{"formula": "Sr3Ca2NbGa3N8", "sg": "#9", "xc": "ML-r2SCAN", "electronic contribution to the dielectric constant": 5.5}
{"formula": "Tl2CaUSe4", "sg": "#159", "xc": "ML-HSE06", "electronic contribution to the dielectric constant": 6.9}
{"formula": "MgRh2S4", "sg": "#227", "xc": "ML-r2SCAN", "r2SCAN electronic dielectric constant": 10}
{"formula": "barium peroxide", "sg": "#139", "xc": "ML-r2SCAN", "electronic contribution to the dielectric constant": 3.4}
{"formula": "ZnTi(TeO4)3", "sg": "#161", "xc": "ML-HSE06", "electronic contribution to the dielectric constant": 3.9}
{"formula": "Ca4CdSe5", "sg": "#82", "xc": "ML-HSE06, on the structure from r2SCAN+rVV10", "electronic contribution to the dielectric constant": 3.9}
{"formula": "Al8ZnCd3Se16", "sg": "#82", "xc": "ML-r2SCAN and r2SCAN+rVV10", "electronic contribution to the dielectric constant": 5.6}
{"formula": "Ba4Ti3IrO12", "sg": "#83", "xc": "ML-HSE06", "electronic contribution to the dielectric constant": 5.6}
{"formula": "Mg4TeSe2S", "sg": "I-42m", "xc": "ML-r2SCAN", "electronic contribution to the dielectric constant": 4.4}
{"formula": "CsCuSe", "sg": "#63", "xc": "ML-r2SCAN and r2SCAN+rVV10", "electronic contribution to the dielectric constant": 4.2}
{"formula": "Ti2HfO6", "sg": "#12", "xc": "ML-r2SCANh", "electronic contribution to the dielectric constant": 4.9}
{"formula": "LiMg3OsO6", "sg": "#167", "xc": "ML-HSE06", "electronic contribution to the dielectric constant": 4.1}